ML-r2SCAN+U predicts that Ca3Ti2O8 (I41/amd) has a m_e* of 1.9 m_e.